ML-DFT (r2SCAN) predicts that cadmium arsenate [P-3] has an estimated E_gap of 2.20 eV.

ML-r²SCAN+rVV10 gives TlHgSbTe₃ [Cmc2₁] an estimated E_gap of 0.39 eV.